Estimates for ideal, clean interfaces

According to ML-r2SCAN+rVV10, VIr3 (111) on a K2SiF6 (111) substrate (remark: this method failed a lab check: work of separation) has a work of separation of 0.39 J m⁻².

At the ML-r2SCAN+rVV10 level, TaMoN (001) on a Li (110) substrate shows a work of separation of 1.58 J m⁻².